Estimated by a model fitted to DFT

diamond cubic Si (Fd-3m), Li_i interstitial beside Sb replacing a Si atom by ML-HSE06 (remark: shallow levels aren't counted) → transition level above valence band (+2/0) 0.99 eV
cubic Y2O3 (Ia-3), complex of an Ag_Y substitution and F in place of one O atom by ML-HSE06 (remark: shallow levels aren't counted) → energy of the 0/-1 transition above the valence band top 1.5 eV
wurtzite ZnO (P63mc), Fe_Zn-Te_O complex by ML-predicted HSE06 (remark: shallow levels aren't counted) → +2/+1 thermodynamic level (from VBM) 0.38 eV
wurtzite GaN, vacancy of N next to interstitial Be by surrogate HSE06 (remark: shallow levels aren't counted) → transition level above valence band (+3/+1) 1.56 eV
zinc blende SiGe (#216), pair made of substitutional Sb on the Si site and interstitial vanadium, chemically ordered alloy by ML-estimated HSE06 (remark: shallow levels aren't counted) → (2+/+) double donor level above the valence band 0.57 eV
4H-SiC, nearest-neighbour pair of Al at a site normally held by C and one Al atom in place of a host C atom by ML-HSE06 (remark: shallow levels aren't counted) → location of ε(+1/0) above the valence band edge 1.07 eV
β-Ga2O3, P-on-Ga substitution in the first coordination shell of Mo on the Ga sublattice by surrogate HSE06 (remark: shallow levels aren't counted) → transition level for +4/+3 relative to the VBM 1.46 eV
α-quartz SiO2, nearest-neighbor pair of interstitial sodium and gallium in place of one oxygen atom by surrogate HSE06 (remark: shallow levels aren't counted) → E(+2/+1) − E_VBM 2.48 eV
monoclinic HfO2 (P21/c), one Be atom in an interstitial position in the first coordination shell of one Nb atom in place of a host Hf atom by ML-HSE06 (remark: shallow levels aren't counted) → thermodynamic -1/-2 level above the valence band 5.61 eV
alpha-Al2O3 (R-3c), one Cl atom in an interstitial position with substitutional Li on the Al site as its nearest neighbour by ML-HSE06 (remark: shallow levels aren't counted) → transition level above valence band (+2/+1) 0.44 eV
HfZrO4 (Pc), nearest-neighbor pair of tungsten substituting for hafnium and potassium on the hafnium site, an ordered alloy by ML-estimated HSE06 (remark: shallow levels aren't counted) → E(+3/+2) − E_VBM 0.61 eV
Si2N2O (Cmc21), Be atom occupying a Si site paired with a Li atom at an interstitial site by ML-predicted HSE06 (remark: shallow levels aren't counted) → ε(+1/0) − E_V 0.14 eV
zinc-blende GaSb (F-43m), nearest-neighbour pair of a single Si atom replacing Ga and one Hf atom in place of a host Ga atom by surrogate HSE06 (remark: shallow levels aren't counted) → +2/0 level relative to the VBM 0.72 eV
rock-salt MgO, Ga on Mg's site next to interstitial Co by ML-HSE06 (remark: shallow levels aren't counted) → -1/-2 level, VBM-referenced 6.41 eV
wurtzite BeO, nearest-neighbour pair of a single Fe atom replacing Be and B occupying one Be site by ML-predicted HSE06 (remark: shallow levels aren't counted) → ε(-5/-6) − E_V 9.44 eV
wurtzite AlN, C on N's site next to P on N's site by ML-HSE06 (remark: shallow levels aren't counted) → location of ε(+3/+2) above the valence band edge 0.52 eV
bixbyite In2O3, vacant In site beside substitutional I on the O sublattice by ML-estimated HSE06 (remark: shallow levels aren't counted) → transition level above valence band (0/-2) 2.39 eV
rutile GeO2, empty O lattice site as a nearest neighbour of one Zr atom in place of a host Ge atom by ML-predicted HSE06 (remark: shallow levels aren't counted) → ε(+2/0) above the valence band maximum 2.63 eV
hafnon, HfSiO4, nearest-neighbor pair of a Na interstitial and the O vacancy by surrogate HSE06 (remark: shallow levels aren't counted) → ε(-1/-2) referenced to the valence band edge 6.18 eV
bulk hexagonal BN, complex of nitrogen replacing a boron atom and an extra, interstitial fluorine atom by surrogate HSE06 (remark: shallow levels aren't counted) → E(0/-1) − E_VBM 3.88 eV
bulk 2H-MoS2, complex of As in place of one S atom and P substituting for S by surrogate HSE06 (remark: shallow levels aren't counted) → energy of the -1/-2 transition above the valence band top 0.76 eV
anatase TiO2 (I41/amd), F on O's site next to interstitial Co by ML-predicted HSE06 (remark: shallow levels aren't counted) → +4/+3 level, VBM-referenced 1.35 eV
rutile SnO2, S on the O sublattice paired with the Ta-on-Sn substitution at nearest-neighbour distance by estimated HSE06 (remark: shallow levels aren't counted) → +3/+1 level, VBM-referenced 1.04 eV
hexagonal La2O3 (P-3m1), N on O's site next to interstitial K by ML-estimated HSE06 (remark: shallow levels aren't counted) → ε(+6/+5) above the valence band maximum 1.06 eV